Neural-network predictions for possibly hypothetical materials (not first-principles results).

At the ML-DFT (r2SCAN) level, GaAs (001) covered by Ti2Ga3 shows an interfacial energy σ of 0.8 J m⁻². According to ML-DFT (r2SCAN), Mo on BP(110) has an interfacial energy σ of 1.7 J m⁻². According to ML-DFT (r2SCAN), YNi5 on Ga2AsP(001) has an interfacial energy σ of -0.2 J m⁻². According to ML-DFT (r2SCAN), Si (110) covered by PdBi2 has an interfacial energy σ of 0.5 J m⁻². At the ML-DFT (r2SCAN) level, InAlP2 (001) covered by PdCu3 shows an interfacial energy σ of 0.6 J m⁻². At the ML-DFT (r2SCAN) level, β-Ga2O3 (001) covered by ZrCr2 shows an interfacial energy σ of -2.1 J m⁻². According to ML-DFT (r2SCAN), InGaP2 (110) covered by Mo2B has an interfacial energy σ of 1.3 J m⁻². According to ML-DFT (r2SCAN), CdSe (000-1) covered by Dy has an interfacial energy σ of -3.1 J m⁻². According to ML-DFT (r2SCAN), CdS (10-10) covered by ScPt has an interfacial energy σ of -0.6 J m⁻². At the ML-DFT (r2SCAN) level, YAg on AlGaN2(000-1) shows an interfacial energy σ of 0.1 J m⁻². At the ML-DFT (r2SCAN) level, AlP (110) covered by TiIr3 shows an interfacial energy σ of 0.7 J m⁻². According to ML-DFT (r2SCAN), diamond (001) covered by Ti5Ge3 has an interfacial energy σ of 3.4 J m⁻². At the ML-DFT (r2SCAN) level, 4H-SiC (0001) covered by Gd shows an interfacial energy σ of 0.6 J m⁻². At the ML-DFT (r2SCAN) level, β-Ga2O3 (100) covered by Mo2N shows an interfacial energy σ of 1.0 J m⁻². According to ML-DFT (r2SCAN), GaP (110) covered by Nb5Sb4 has an interfacial energy σ of 0.9 J m⁻². At the ML-DFT (r2SCAN) level, LaPt5 on diamond(110) shows an interfacial energy σ of 4.4 J m⁻².